Please note that all values here are machine-learned estimates of the indicated method's results, not actual calculations or measurements. Some random noise has been added.

Method: ML-predicted HSE; property: complex binding energy for neutral defects (isolated defects minus complex); structure: an interstitial Fe atom neighboring an interstitial Sc atom (Fe_{i}–Sc_{i}) in corundum (aluminium oxide); value: 0.0 eV.
Property: relaxed separation work (lower of the values for leaving the impurity on the film or on the substrate); system: NiAl(110) on VC(001) (rock salt type) with 3/4 ML of C where the two meet (remark: this method has passed no lab check, and failed one on pairs that react); ML-predicted r2SCAN+rVV10 value: about 1.38 J/m^2.
System: a Ti–Na defect pair (Ti_Ge–Na_Ge) in Ge; functional: ML-predicted HSE; binding energy (energy released on pairing) for neutral defects: 2.1 eV.
Within the ML-predicted HSE approximation, the association energy (energy released on pairing) for neutral defects for the Ti_i-Ta_i associate in cassiterite (SnO2) takes the value -0.3 eV.
